Surrogate-model predictions

Compound, Theory, Remark, Work of separation W_sep [J m⁻²]
Ag (111) (Fm-3m)/NiSb2 (110) (Pnnm) stack, ML-estimated r2SCAN+rVV10, -, 1.79
TiSi2 (001) (Cmcm)/KZnF3 (110) (Pm-3m) stack, ML-estimated r2SCAN+rVV10, this method failed a lab check: work of separation, 0.93